{"compound": "GaAm3O6(100)", "space_group": "No. 36", "method": "an ML model of the study of adsorption in HSE06 (starting from r²SCAN's structures)", "HSE06-calculated hydrogen adsorption energy ΔE_H [eV]": -0.61}
{"compound": "SrGe2O5(11-1)", "space_group": "No. 15", "method": "an ML model of the study of adsorption in HSE06 (starting from r²SCAN's structures)", "HSE06-calculated oxygen adsorption energy ΔE_O [eV]": 3.25}
{"compound": "GaB", "space_group": "I41/amd", "system": "(112) surface", "method": "ML-RPBE", "hydrogen adsorption energy calculated with the RPBE functional [eV]": -0.14}
{"compound": "Ti8Nb3AsO26(221)", "space_group": "No. 10", "method": "ML-RPBE", "*CH3 adsorption energy ΔE from RPBE [eV]": 0.68}
{"compound": "tin dioxide (SnO2)", "space_group": "No. 141", "system": "(107)-oriented surface", "method": "an ML model of the study of adsorption in HSE06+D4 (starting from r²SCAN's structures)", "energy change on oxygen adsorption using the HSE06 hybrid functional with Grimme's D4 dispersion [eV]": 3.50}
{"compound": "IrAuTi2(10-10)", "space_group": "No. 164", "method": "ML-RPBE", "*CO adsorption energy ΔE from RPBE [eV]": -1.64}
{"compound": "ZrNbSb", "space_group": "Pnma", "system": "(210) surface", "method": "ML-DFT-r2SCAN", "E_ads(Cl) from r2SCAN [eV]": -2.61}
{"compound": "SrIrGa3(111)", "space_group": "No. 63", "method": "ML-RPBE", "nitrogen adsorption energy calculated with the RPBE functional [eV]": 0.15}
{"compound": "ZnCu4In(10-10)", "space_group": "No. 186", "method": "an ML model of the study of adsorption in HSE06 (starting from r²SCAN's structures)", "HSE06-calculated hydrogen adsorption energy ΔE_H [eV]": -0.27}
{"compound": "Ta3Ru8Al5(101)", "space_group": "No. 139", "method": "an ML model of the study of adsorption in HSE06 (starting from r²SCAN's structures)", "HSE06-calculated fluorine adsorption energy ΔE_F [eV]": -1.55}
{"compound": "YMgMn(10-10)", "space_group": "No. 189", "method": "ML-RPBE", "*CO adsorption energy ΔE from RPBE [eV]": -1.86}
{"compound": "TlScHf2S6(2-1-12)", "space_group": "No. 162", "method": "an ML model of the study of adsorption in HSE06+D4 (starting from r²SCAN's structures)", "CO adsorption energy (HSE06+D4) [eV]": -0.69}